Rough figures, taken from calculations and perturbed at random.

The metastable E_CBM - E(+1/0) for N on O's site next to Si on Ge's site in rutile GeO2 (P42/mnm), according to approximate HSE06, is about 3.8 eV.
At the approximate r²SCAN+rVV10 with HSE06 band edges level, the n-type Schottky barrier height for monolayer PdS2 on Rh(111) (remark: the sheet didn't stay whole; this method failed a lab check: a barrier's change between two contacts, against spectra) is 0.6 eV.
This section concerns migration of the Si interstitial in ZnS (F-43m, zinc-blende, +4 charge state) (remark: In r2SCAN a form with the displaced host atom further from the guest, or the host further rearranged, lies up to 0.5 eV below the lowest compact form), whose energy barrier for three-dimensional migration in approximate HSE06 is about 2.8 eV.
For vacancy-mediated Hf diffusion on the Ga sublattice in Ga2O3 (C2/m, β-phase, -2 charge state) (remark: r2SCAN's barrier changed by -0.35 eV from the smaller supercell to the larger, so it may not be converged in the cell's size), the approximate r²SCAN maximum saddle-point energy of jumps in which the solute moves is 2.6 eV.
According to approximate HSE06, the metastable E(-1/-2) - E_VBM for C on N's site next to C on N's site in β-Si3N4 (P63/m) equals 2.8 eV.
The approximate HSE06 prediction for the binding energy of the complex for neutral pair from neutral constituents (> 0 is attractive) of P on Te's site next to interstitial H in zinc-blende CdTe (F-43m) is about 2.7 eV.
Applied to Pd(111) on Al-ended Ta2AlC(0001) (211 MAX structure) (remark: this method failed its lab check), approximate r²SCAN+rVV10 gives the work of separation W_sep as 4.86 J m⁻².
In the case of LaAlO3/BiAlO3 on NdGaO3(001) (remark: this method failed a lab check: barrier for electrons), the conduction band offset ΔEc (positive if lower in LaAlO3) from approximate dielectric-dependent hybrid + SOC is -2.09 eV.
The upper-bound migration barrier for 3D percolation for vacancy-mediated Sc diffusion on the Ge sublattice in GeO2 (P4_2/mnm, rutile, -5 charge state) (remark: The guest and the vacancy have formal charges of one sign, so they may repel, and be kept together only by the definition), according to approximate r²SCAN, is 3.36 eV.
Entry for a H interstitial defect next to the O vacancy in sinoite (Si2N2O) (remark: v_O–H_i(+3) is lower with its parts further apart): approximate r²SCAN metastable E(+3/+2) - E_VBM = -0.1 eV.
The table lists the approximate HSE06 binding energy of the complex for neutral pair from neutral constituents (> 0 is attractive) for a Zr-for-Ga substitution next to a Zr-for-Ga substitution in monoclinic Ga2O3 as about 0.56 eV.
For interstitial Cl at the Ge/Si(110) interface (sheet concentration of 1.59×10¹⁴ atoms/cm²) (remark: another sort of site lies lower), we find the approximate HSE06 E(impurity in Ge) − E(impurity in Si) to be -0.2 eV.
Based on approximate r²SCAN with HSE06 band edges, the p-type Schottky barrier height for a MoPt gate on a-Al2O3 (remark: a learned potential made the glass; doubtful) is estimated at about 3.8 eV.
